| Crystal | Method | Remark | Density ρ [g/cm^3] |
|---|---|---|---|
| amorphous Si80Ge20 oxynitride with 29% N | ML-r²SCAN+rVV10 | a learned potential made the glass | 2.87 |